triclinic C$_{14}$H$_{11}$NO$_{2}$ (P$\bar{1}$) was studied in ML-r2SCAN+rVV10, where its effective mass (holes) equals 8 m_e. monoclinic Sr$_{2}$CdO$_{2}$Cl$_{2}$ (C2/m) was studied in ML-r2SCAN, where its effective mass (holes) equals 4 m_e. Cs(NH3)2Cl (C2/c) was studied in ML-r2SCAN+rVV10, where its effective mass (holes) equals 6 m_e. monoclinic SrTiTeO$_{5}$ (P2$_{1}$/m) was studied in ML-r2SCAN, where its effective mass (holes) equals 2.7 m_e. monoclinic Cs$_{2}$RbTl$_{3}$Br$_{6}$ (C2/m) was studied in ML-r2SCAN+rVV10, where its effective mass (holes) equals 3.2 m_e. tetragonal NaBaZr$_{2}$F$_{11}$ (I4/m) was studied in ML-r2SCAN, where its effective mass (holes) equals 12 m_e. Within ML-r2SCAN+U, trigonal NiReAsO$_{7}$ (P$\bar{3}$) is found to have an effective mass (holes) of 6 m_e. K8Tl3Ta2O6F9 (I4/mmm) was studied in ML-r2SCAN, where its effective mass (holes) equals 1.0 m_e. cubic Rb$_{2}$NaVCl$_{6}$ (Fm$\bar{3}$m) was studied in ML-r2SCAN+rVV10, where its effective mass (holes) equals 8 m_e. monoclinic Cd$_{4}$TlBiO$_{6}$ (C2) was studied in ML-r2SCAN, where its effective mass (holes) equals 1.2 m_e. hexagonal Ba$_{4}$Mg$_{3}$F$_{14}$ (P$\bar{6}$2m) was studied in ML-r2SCAN, where its effective mass (holes) equals 15 m_e. CaFeS2 (Pmc21) was studied in ML-r2SCAN, where its effective mass (holes) equals 8 m_e. triclinic TaBi$_{9}$As$_{2}$O$_{21}$ (P$\bar{1}$) was studied in ML-r2SCAN, where its effective mass (holes) equals 5 m_e. Within ML-r2SCAN, cubic Zn$_{2}$ScNpO$_{6}$ (Fm$\bar{3}$m) is found to have an effective mass (holes) of 5 m_e. Within ML-r2SCAN, trigonal CsGaH$_{3}$ (P$\bar{3}$m1) is found to have an effective mass (holes) of 1.2 m_e. Within ML-r2SCAN+rVV10, triclinic C$_{14}$H$_{19}$IO$_{2}$ (P$\bar{1}$) is found to have an effective mass (holes) of 9 m_e.